Output of a DFT surrogate for materials that may not exist:

With ML-r2SCAN meta-GGA, we obtain for the (100) surface of Cd2Zr3O8 (space group C2/m) an ionization energy of 6.47 eV.